Compound & Space group & Method & Negative ratio of transverse to axial strain \\
\hline
MgBe$_{8}$CdP$_{8}$ & R3, No. 146 & ML-r2SCAN & 0.24 \\
Ba$_{2}$MgSbAs & Cmc2$_{1}$, No. 36 & ML-r2SCAN+rVV10 & 0.26 \\